Surrogate-model predictions

ML-r2SCAN+rVV10 gives a cubic SrF2(110)/tetragonal Sr2TiO4(110) stack a work of separation of 0.75 J/m².
ML-r2SCAN+rVV10 gives Zn(0001)/rock salt-type ZrN(001) (remark: this method has passed no lab check, and failed one on pairs that react) a work of separation of 1.7 J/m².
ML-r2SCAN+rVV10 gives a cubic YZn(100)/hexagonal Ru(10-11) stack a work of separation of 4.02 J/m².
ML-r2SCAN+rVV10 predicts that W(110)/MnP-type PdSi(111) (remark: this method has passed no lab check, and failed one on pairs that react) has a work of separation of 4.24 J/m².
ML-r2SCAN+rVV10 gives Sn(100)/GeO2(0001) (quartz type) (remark: this method failed a lab check: a work of adhesion's change between two substrates) a work of separation of 0.34 J/m².
ML-r2SCAN+rVV10 gives Pm-3m TiRe(111) on P63/mmc InSe(0001) (remark: this method failed a lab check: work of separation) a work of separation of 2.02 J/m².
ML-r2SCAN+rVV10 predicts that a hexagonal Sr(0001)/orthorhombic Pd2B(010) stack has a work of separation of 2.3 J/m².
ML-r2SCAN+rVV10 gives a cubic Cs2PtCl6(100)/rhombohedral RbSmS2(0001) stack a work of separation of 0.49 J/m².
ML-r2SCAN+rVV10 predicts that a cubic SrCl2(111)/zinc-blende ZnTe(111)A stack has a work of separation of 0.49 J/m².
ML-r2SCAN+rVV10 predicts that a hexagonal WB2(0001)/cubic ScSe(100) stack has a work of separation of 2.47 J/m².
ML-r2SCAN+rVV10 predicts that a L12 VIr3(110)/trigonal BaSb2O6(10-11) stack (remark: this method failed a lab check: work of separation) has a work of separation of 2.54 J/m².
ML-r2SCAN+rVV10 gives a monoclinic HfZrO4(001) [ferroelectric hafnia (100)]/rhombohedral BaSnF6(10-10) stack a work of separation of 1.3 J/m².
ML-r2SCAN+rVV10 predicts that P63/mmc Ti(10-11) on C2/c CaGa4O7(110) (remark: this method failed a lab check: work of separation) has a work of separation of 3.25 J/m².
ML-r2SCAN+rVV10 gives a hexagonal WN(10-10)/orthorhombic Ag2BaSnSe4(010) stack (remark: this method failed a lab check: work of separation) a work of separation of 0.4 J/m².
ML-r2SCAN+rVV10 predicts that a bcc Ta(111)/hexagonal Ti2AlC(0001) stack has a work of separation of 4.01 J/m².
ML-r2SCAN+rVV10 predicts that P6/mmm LaGa2(10-11) on F-43m BN(110) (remark: this method failed a lab check: work of separation) has a work of separation of 1.04 J/m².